{"compound": "LaBiS3", "space_group": "P21/m", "method": "ML-DFT-HSE06", "estimated band gap with spin-orbit coupling [eV]": 1.38}
{"compound": "BaLiTe2O7", "space_group": "Ama2", "method": "ML-r²SCAN and HSE06", "size of hydrostatic d [pC/N]": 1.74}
{"compound": "TlAuI6", "space_group": "P-1", "method": "ML-r²SCAN+rVV10", "estimated least direct gap with spin-orbit coupling [eV]": 0.83}
{"compound": "K2RbLi2Th2Te10", "space_group": "P-1", "method": "ML-r²SCAN+rVV10 shifted to the HSE06 gap", "efficiency of an ideal solar cell 0.5 μm thick by direct absorption [%]": 21.5}
{"compound": "Y2Se2Te", "space_group": "C2/m", "method": "ML-DFT-r2SCAN", "electron polaron binding [meV]": 34}
{"compound": "Ca4Bi4P4BrCl7O16", "space_group": "C2", "method": "ML-r²SCAN+D4", "density [g/cm³]": 4.54}
{"compound": "Rb5Ag3O", "space_group": "Immm", "method": "ML-r²SCAN+rVV10", "Young's modulus [GPa]": 18.4}
{"compound": "Tb5Te4", "space_group": "I4/m", "method": "ML-r²SCAN+rVV10", "reflectance (633 nm) [%]": 42.5}